Surrogate-model predictions for possibly hypothetical materials (not calculations)

At the ML-DFT (r2SCAN) level, triclinic Y15In7Ni15Ag2 (No. 2) shows an electrical resistivity at 300 K of 86 uOhm cm.
According to ML-DFT (r2SCAN), TiAu2Al3 (P4/mmm) has an electrical resistivity at 300 K of 19 uOhm cm.
At the ML-DFT-PBEsol level, monoclinic La2Zr3Ge4 (No. 14) shows an electrical resistivity at 300 K of 165 uOhm cm.
According to ML-DFT (r2SCAN), HfCaSi (Pnma) has an electrical resistivity at 300 K of 94 uOhm cm.
At the ML-DFT (r2SCAN) level, hexagonal Tm2CuGe2 (No. 174) shows an electrical resistivity at 300 K of 42 uOhm cm.
At the ML-PBEsol+SOC level, hexagonal BiRu3 (No. 187) shows an electrical resistivity at 300 K of 28 uOhm cm.
At the ML-DFT (r2SCAN) level, hexagonal Hf5Si3 (No. 193) shows an electrical resistivity at 300 K of 36 uOhm cm.
According to ML-DFT (r2SCAN), tetragonal LaFeSn3 (No. 107) has an electrical resistivity at 300 K of 44 uOhm cm.
According to ML-DFT (r2SCAN), Ti15V5Zn6Ga4 (Aem2) has an electrical resistivity at 300 K of 206 uOhm cm.
According to ML-DFT (r2SCAN), Hf3CoNi2 (P4/mmm) has an electrical resistivity at 300 K of 30 uOhm cm.
According to ML-DFT-PBEsol, tetragonal NaNiGa2Ti4 (No. 123) has an electrical resistivity at 300 K of 65 uOhm cm.
According to ML-DFT (r2SCAN), tetragonal ordered Ba0.5Ca0.5Sc2Zn2Ir5 (No. 107) has an electrical resistivity at 300 K of 14 uOhm cm.